Surrogate-model predictions

Crystal  Functional  Remark  Result
TiAl(101) on MgGa2O4(001) (spinel structure)  ML-predicted r²SCAN+rVV10  this method failed a lab check: a work of adhesion's change between two substrates  interfacial cleavage energy 1.27 J m⁻²
NiAl(110) on ZnF2(100) (rutile structure)  ML-predicted r²SCAN+rVV10  this method has passed no lab check, and failed one on pairs that react  interfacial cleavage energy 0.77 J m⁻²
tetragonal Fe$_2$B(101)/cubic ZrRu(100) stack  ML-predicted r²SCAN+rVV10  -  work of separation (WoS) 4.54 J m⁻²
cubic LaRh$_2$(100)/Cu3Au-type PaIr$_3$(100) stack  ML-predicted r²SCAN+rVV10  -  work of separation (WoS) 3.87 J m⁻²
hexagonal BaAg$_5$(11$\bar{2}$1)/tetragonal NbP(001) stack  ML-predicted r²SCAN+rVV10  -  work of separation (WoS) 2.46 J m⁻²
P4/mmm TiAlN2(110) [rock salt (100)] on Im-3m Ta(110)  ML-predicted r²SCAN+rVV10  -  work of separation (WoS) 2.69 J m⁻²
rhombohedral Sr$_2$NBr(10$\bar{1}$4)/chalcopyrite AgGaTe$_2$(110) stack  ML-predicted r²SCAN+rVV10  -  work of separation (WoS) 0.68 J m⁻²
C2/m NbTe2(10-1) on Pm-3m HoRh(110)  ML-predicted r²SCAN+rVV10  -  work of separation (WoS) 1.5 J m⁻²
fcc Pt(111)/monoclinic TiS$_3$(001) stack  ML-predicted r²SCAN+rVV10  this method failed a lab check: work of separation  work of separation (WoS) 1.43 J m⁻²
rhombohedral PdCoO$_2$(0001)/hexagonal TiSe(10$\bar{1}$0) stack  ML-predicted r²SCAN+rVV10  -  work of separation (WoS) 3.21 J m⁻²
orthorhombic PdSi(011)/trigonal MgAl$_2$C$_2$(0001) stack  ML-predicted r²SCAN+rVV10  this method failed a lab check: work of separation  work of separation (WoS) 2.1 J m⁻²
P63/mmc ScTe(10-11) on Im-3m V(100)  ML-predicted r²SCAN+rVV10  -  work of separation (WoS) 2.69 J m⁻²
I4/m Nb5Se4(110) on Pnma PdGe(101)  ML-predicted r²SCAN+rVV10  -  work of separation (WoS) 1.37 J m⁻²
hexagonal Hf(10$\bar{1}$0)/orthorhombic In$_4$Se$_3$(100) stack  ML-predicted r²SCAN+rVV10  this method failed a lab check: work of separation  work of separation (WoS) 2.7 J m⁻²
trigonal B$_2$O$_3$(01$\bar{1}$1)/trigonal BaMg$_2$As$_2$(10$\bar{1}$1) stack  ML-predicted r²SCAN+rVV10  -  work of separation (WoS) 0.75 J m⁻²
P-4m2 AlInP2(100) [zincblende (110)] on Pnma SrHfO3(001)  ML-predicted r²SCAN+rVV10  -  work of separation (WoS) 1.94 J m⁻²
bcc W(100)/C15 ScNi$_2$(110) stack  ML-predicted r²SCAN+rVV10  -  work of separation (WoS) 5.1 J m⁻²
hexagonal CdS(10$\bar{1}$0)/cubic Ge(100) stack  ML-predicted r²SCAN+rVV10  -  work of separation (WoS) 0.99 J m⁻²
tetragonal Hf$_3$Si$_2$(100)/CsCl-type LiTl(111) stack  ML-predicted r²SCAN+rVV10  -  work of separation (WoS) 1.96 J m⁻²
β-Ta$_2$N(0001)/bcc W(111) stack  ML-predicted r²SCAN+rVV10  -  work of separation (WoS) 5.42 J m⁻²
Pnma Sr3GeO(010) on Pbcn BiVO4(010)  ML-predicted r²SCAN+rVV10  -  work of separation (WoS) 1.35 J m⁻²
monoclinic TaAs$_2$(10$\bar{1}$)/rhombohedral RbNdS$_2$(10$\bar{1}$4) stack  ML-predicted r²SCAN+rVV10  this method failed a lab check: work of separation  work of separation (WoS) 0.49 J m⁻²
rhombohedral Y$_2$C(0001)/zinc-blende ZnTe(100) stack  ML-predicted r²SCAN+rVV10  this method failed a lab check: work of separation  work of separation (WoS) 1.87 J m⁻²
MAX-phase V$_2$GaC(0001)/rhombohedral RbTmO$_2$(0001) stack  ML-predicted r²SCAN+rVV10  this method failed a lab check: work of separation  work of separation (WoS) 0.44 J m⁻²
L12 NbRh$_3$(100)/β-Mo$_2$N(001) stack  ML-predicted r²SCAN+rVV10  -  work of separation (WoS) 4.1 J m⁻²
bcc W(110)/hexagonal LiPd(0001) stack  ML-predicted r²SCAN+rVV10  -  work of separation (WoS) 4.02 J m⁻²
bcc W(100)/tetragonal BAsO$_4$(100) stack  ML-predicted r²SCAN+rVV10  this method failed a lab check: work of separation  work of separation (WoS) 3.24 J m⁻²
orthorhombic ScGe$_2$(001)/cubic TaN(100) stack  ML-predicted r²SCAN+rVV10  -  work of separation (WoS) 2.09 J m⁻²
AgMg(110) on SiC(11−20) (4H structure)  ML-predicted r²SCAN+rVV10  this method failed its lab check  interfacial cleavage energy 2.02 J m⁻²
orthorhombic PbBr$_2$(101)/trigonal Sm$_2$O$_2$S(01$\bar{1}$1) stack  ML-predicted r²SCAN+rVV10  -  work of separation (WoS) 0.46 J m⁻²
Fm-3m Al(100) on P-6m2 MoC(11-20)  ML-predicted r²SCAN+rVV10  -  work of separation (WoS) 3.64 J m⁻²
TaN(10$\bar{1}$0) [P$\bar{6}$2m]/tetragonal ZrO$_2$(100) stack  ML-predicted r²SCAN+rVV10  this method failed a lab check: work of separation  work of separation (WoS) 3.35 J m⁻²